strontium copper germanide (Sr3CuGe5) [P-62m, No. 189] was studied in ML-r2SCAN, where its bulk modulus B equals 53 GPa.
neodymium manganese germanide (Nd2Mn3Ge6) [Cmcm, No. 63] was studied in ML-r2SCAN, where its bulk modulus B equals 76 GPa.
Within ML-r2SCAN, In13Ga26As30Se9 [C222, No. 21] is found to have a bulk modulus B of 60 GPa.
Within ML-r2SCAN+U, YFeTeO6 [P-31c, No. 163] is found to have a bulk modulus B of 156 GPa.